Surrogate-model predictions

## Nb3Ge(110) (Pm-3n) on a Cu2SnTe3(010) (Imm2) substrate
surrogate r²SCAN+rVV10 results
interfacial work of separation: 3.1 J m⁻²

## PdCoO2(01-12) (R-3m) on a TaO2(100) (P4_2/mnm) substrate
surrogate r²SCAN+rVV10 results
interfacial work of separation: 1.29 J m⁻²

## Pm-3m TmAu(100) on R-3c AlF3(01-12)
surrogate r²SCAN+rVV10 results
remark: this method failed a lab check: work of separation
interfacial work of separation: 1.37 J m⁻²

## HfO2(101) (P4_2/nmc) on a ZnO(10-10) (P6_3mc) substrate
surrogate r²SCAN+rVV10 results
interfacial work of separation: 1.41 J m⁻²